{"compound": "SrMgCr2O7", "space_group": "P-1", "method": "ML-r2SCAN+U", "E_form [eV atom⁻¹]": -2.42}